Estimated by a model fitted to DFT

At the ML-HSE level, lanthanum substituting for germanium next to an oxygen vacancy in α-quartz GeO$_{2}$ (P3$_{1}$21) shows a complex binding energy (neutral defects, energy cost of separating the pair) of 2.4 eV.